orthorhombic Hf3AlN(001) with a B2 HoMg(100) overlayer by ML-r2SCAN+rVV10 → contact potential Vc -0.88 eV
P-31m Ta2N(0001) on Cmcm ZrSi2(010) by ML-r2SCAN+rVV10 → contact potential Vc -0.51 eV
cubic La(100) with an α-Al(100) overlayer by ML-r2SCAN+rVV10 → contact potential Vc 1.53 eV
cubic FeCo(110) with a trigonal Ta2C(0001) overlayer by ML-r2SCAN+rVV10 → contact potential Vc 0.02 eV
hexagonal Ta2AlC(0001) with a rhombohedral Ti5Al2C3(0001) overlayer by ML-r2SCAN+rVV10 → contact potential Vc -0.29 eV
hexagonal Ta2AlC(0001) with a TaN(10-10) [P-6m2] overlayer by ML-r2SCAN+rVV10 → contact potential Vc 0.38 eV
cubic Mo3Si(110) with a hexagonal AuSn(10-10) overlayer by ML-r2SCAN+rVV10 → contact potential Vc 0.44 eV
hexagonal NbB2(10-11) with a hexagonal PtSn(10-10) overlayer, lattice match 2 by ML-r2SCAN+rVV10 → contact potential Vc 0.06 eV
rhombohedral Ni3C(11-23) with an α-Al(111) overlayer by ML-r2SCAN+rVV10 → contact potential Vc -0.78 eV
cubic CoAl(110) with a hexagonal Mg(0001) overlayer, lattice match 2 by ML-r2SCAN+rVV10 → contact potential Vc -1.11 eV
fcc Cu(111) with an orthorhombic V2B3(010) overlayer, lattice match 3 by ML-r2SCAN+rVV10 → contact potential Vc -0.79 eV
cubic CoSi2(110) with an α-W(110) overlayer by ML-r2SCAN+rVV10 → contact potential Vc -0.01 eV
tetragonal CuMnAs(001) with a cubic TiC(100) overlayer by ML-r2SCAN+rVV10 → contact potential Vc -0.02 eV
kagome CoSn(20-21) with a body-centered tetragonal In(110) overlayer by ML-r2SCAN+rVV10 → contact potential Vc -0.39 eV
cubic YSb(100) with a MAX-phase Ti2AlN(0001) overlayer by ML-r2SCAN+rVV10 → contact potential Vc 0.79 eV
hexagonal Zr5Ge3(10-10) with a fcc Cu(100) overlayer by ML-r2SCAN+rVV10 → contact potential Vc 0.92 eV
hexagonal AuSn(0001) with a hcp Os(10-11) overlayer by ML-r2SCAN+rVV10 → contact potential Vc 0.90 eV
fcc Cu(110) with a fcc Rh(111) overlayer, lattice match 4 by ML-r2SCAN+rVV10 → contact potential Vc 0.68 eV
I4/mcm Ta2Ni(211) on Fm-3m Ag(100), fit 2 by ML-r2SCAN+rVV10 → contact potential Vc 0.16 eV
cubic ScAl3(111) with a fcc Pt(111) overlayer, lattice match 2 by ML-r2SCAN+rVV10 → contact potential Vc 1.44 eV
NaCl-type ThGe(100) with a cubic LaB6(111) overlayer by ML-r2SCAN+rVV10 → contact potential Vc 0.01 eV
Pnnm NiSb2(101) on P213 CoSi(110) by ML-r2SCAN+rVV10 → contact potential Vc -0.43 eV
MoAs2(010) [Cmc21] with a monoclinic Sr2Ru3O10(100) overlayer by ML-r2SCAN+rVV10 → contact potential Vc -0.84 eV
fcc Cu(100) with a CsCl-type PrCd(110) overlayer, lattice match 2 by ML-r2SCAN+rVV10 → contact potential Vc -1.16 eV
cubic Sc3InN(111) with a tetragonal WSi2(101) overlayer by ML-r2SCAN+rVV10 → contact potential Vc 0.95 eV
orthorhombic NiSi(111) with a cubic Sr3SnO(110) overlayer by ML-r2SCAN+rVV10 → contact potential Vc -2.66 eV
trigonal HfTe2(0001) with a cubic TaIr3(111) overlayer by ML-r2SCAN+rVV10 → contact potential Vc 0.58 eV
cubic AcH2(110) with a tetragonal TiAl3(001) overlayer by ML-r2SCAN+rVV10 → contact potential Vc 2.60 eV
hexagonal Hf(0001) with a tetragonal Sn(110) overlayer, lattice match 3 by ML-r2SCAN+rVV10 → contact potential Vc -0.09 eV
P21/m NbSe3(001) on Pnma TiSi(001) by ML-r2SCAN+rVV10 → contact potential Vc 1.19 eV
Pmmn TaNi3(001) on P4/mmm NbRu(111) by ML-r2SCAN+rVV10 → contact potential Vc 0.54 eV
α-Al(110) with a trigonal IrGe4(0001) overlayer by ML-r2SCAN+rVV10 → contact potential Vc 0.46 eV